# A fitted model's guesses for possibly hypothetical materials (not simulated directly)

Calculations on the bcc K(110)/rock-salt MgO(100) interface with ML-r2SCAN+rVV10 with HSE06 band edges (remark: this method failed a lab check) yield an n-SBH of 2.33 eV. With ML-r2SCAN+rVV10 with HSE06 band edges, we obtain for the hexagonal Co(0001)/α-Bi2Ti4O11(201) interface (remark: this method failed a lab check) an n-SBH of 0.62 eV. Calculations on the trigonal TiSe2(0001)/rhombohedral BaSiF6(11-20) interface with ML-r2SCAN+rVV10 with HSE06 band edges (remark: this method failed a lab check) yield an n-SBH of 5.15 eV. Calculations on Fm-3m PaN(100) on P-4m2 InGaSb2(100) [zincblende (110)] with ML-r2SCAN+rVV10 with HSE06 band edges (remark: this method failed a lab check) yield an n-SBH of 0.09 eV. Calculations on the cubic VH2(111)/InSe(0001) [P63/mmc] interface with ML-r2SCAN+rVV10 with HSE06 band edges (remark: this method failed a lab check) yield an n-SBH of -0.25 eV. With ML-r2SCAN+rVV10 with HSE06 band edges, we obtain for Pm-3m AuZn(110) on R-3m CuInO2(01-12) (remark: this method failed a lab check) an n-SBH of 0.44 eV. Calculations on Pm-3m YAg(100) on Fm-3m MgO(100) with ML-r2SCAN+rVV10 with HSE06 band edges (remark: this method failed a lab check) yield an n-SBH of 2.14 eV. Calculations on the bcc Na(100)/orthorhombic Ca2SiO4(100) interface with ML-r2SCAN+rVV10 with HSE06 band edges (remark: this method failed a lab check) yield an n-SBH of 1.19 eV. With ML-r2SCAN+rVV10 with HSE06 band edges, we obtain for the WC-type MoP(10-10)/rock-salt LiF(100) interface (remark: this method failed a lab check) an n-SBH of 5.58 eV. With ML-r2SCAN+rVV10 with HSE06 band edges, we obtain for the tetragonal TiAl3(112)/monoclinic InGa3N4(010) [wurtzite (11-20)] interface (remark: this method failed a lab check) an n-SBH of 0.12 eV. With ML-r2SCAN+rVV10 with HSE06 band edges, we obtain for the cubic TmAu(110)/rock-salt MgO(100) interface (remark: this method failed a lab check; 4f levels left out) an n-SBH of 2.02 eV. With ML-r2SCAN+rVV10 with HSE06 band edges, we obtain for P-62m TaN(10-11) on P-421m BaSe3(001) (remark: this method failed a lab check) an n-SBH of 0.66 eV. Calculations on P42/mnm IrO2(101) on I-42d SiO2(100) with ML-r2SCAN+rVV10 with HSE06 band edges (remark: this method failed a lab check) yield an n-SBH of 4.21 eV. With ML-r2SCAN+rVV10 with HSE06 band edges, we obtain for the cubic YSb(100)/zircon-type HfSiO4(100) interface (remark: this method failed a lab check) an n-SBH of 2.17 eV. With ML-r2SCAN+rVV10 with HSE06 band edges, we obtain for the cubic YP(100)/cubic ZnAl2O4(110) interface (remark: this method failed a lab check) an n-SBH of 2.25 eV. With ML-r2SCAN+rVV10 with HSE06 band edges, we obtain for Pnma PtSi(100) on C2/m Sb2AsS2(20-1) (remark: this method failed a lab check) an n-SBH of 0.43 eV.